Machine-learning estimates for materials that may not exist

ML-r2SCAN meta-GGA predicts that Sb in Mo at 550 K has a ΔG_seg (bulk → GB) of -1.15 eV. ML-r2SCAN+rVV10 gives ML PbI2 in contact with Mg(10-10) a work of separation without relaxation of 0.21 J/m^2. ML-r2SCAN meta-GGA gives a-ZrO2 covered by Bi3Lu (remark: a learned potential made the glass) an ideal work of separation with unrelaxed surfaces of 1.48 J/m^2. ML-r2SCAN meta-GGA gives In3Ga4Si2P7 [I-42d, tetragonal] (temperature: 300) an isotope-pure κ_ph at T = 300 K, averaged over directions (BTE, r2SCAN) of 16.0 W/(m K). ML-r2SCAN meta-GGA gives Ag5AuGa2 [Immm] a shear modulus of 23.2 GPa. ML-r2SCAN with HSE06 band edges gives Al on Si's site in MgSiP2 [I-42d] (in the growth that favours it most) (remark: further charges may be stable) an E_form (E_F at midgap) of 0.75 eV. ML-r2SCAN meta-GGA gives Bi12OsO20 [I23] a ΔH_f of -1.21 eV per atom. ML-r2SCAN+rVV10 predicts that amorphous La–Mg–O (38.4 at.% La, 2 at.% Mg and 59.6 at.% O) (remark: a learned potential made the glass) has a density of 6.12 g/cm3. ML-r2SCAN+rVV10 gives Na(110) on In2O3(01−12) (corundum structure) (remark: this method failed a lab check) an interfacial work of separation of 1.57 J/m^2. ML-r2SCAN meta-GGA predicts that Ag12Sn2TeAu3 [Fmmm] has a predicted energy band gap of 0.00 eV. ML-r2SCAN+rVV10 predicts that amorphous Bi–Ge–Ti–O (26.4 at.% Bi, 7.5 at.% Ge, 3.8 at.% Ti and 62.3 at.% O) (remark: a learned potential made the glass) has a ΔE_f of -1.64 eV per atom. ML-r2SCAN meta-GGA gives intermetallic Sc2Ru3Al [R-3m, rhombohedral] a ΔH_f of -0.50 eV per atom. ML-r2SCAN meta-GGA predicts that La2Rh5Co5 [Cmmm] has a predicted energy band gap of 0.00 eV. ML-r2SCAN meta-GGA gives Pd12Zn6B (palladium zinc boride) [R-3, rhombohedral] a bulk modulus B of 163 GPa. ML-r2SCAN meta-GGA gives Ba6Sc2W3O18 [R-3m] (remark: without LO-TO splitting) an ω_max(Γ) of 861 cm^-1. ML-r2SCAN meta-GGA predicts that amorphous Zr–Ti–Mg–O (21.2 at.% Zr, 8.1 at.% Ti, 6 at.% Mg and 64.7 at.% O) (remark: a learned potential made the glass) has a static dielectric constant of 23.0. ML-r2SCAN meta-GGA gives double perovskite La2MgPtO6 (remark: without LO-TO splitting) an ω_max(Γ) of 668 cm^-1. ML-r2SCAN+rVV10 gives Al5C3N(0001) (P63/mmc) on CuGaS2(110) (I-42d) (remark: this method failed a lab check) an interfacial work of separation of 0.62 J/m^2. ML-r2SCAN meta-GGA gives V2Te2O9 [Cc] an optical dielectric constant of 5.41. ML-r2SCAN meta-GGA gives a-HfO2 covered by Ti3Bi (remark: a learned potential made the glass) an ideal work of separation with unrelaxed surfaces of 1.98 J/m^2. ML-r2SCAN meta-GGA predicts that Hf3ON3Cl [R-3m, rhombohedral] (temperature: 300) has an isotope-pure κ_ph at T = 300 K, averaged over directions (BTE, r2SCAN) of 10.5 W/(m K). ML-DFT (PBEsol) predicts that intermetallic MnBeTi [P63/mmc, hexagonal] has a ΔH_f of -0.18 eV per atom. ML-HSE06 hybrid DFT gives bromine incorporated on the selenium sublattice in Rb3GePSe7 [P-1, triclinic] (remark: further charges may be stable) an ε(−1/0) − E_v of 1.36 eV. ML-HSE06 hybrid DFT predicts that Na3CuTa2Sb2O12 [P21/c, monoclinic] has an optical dielectric constant of 3.99.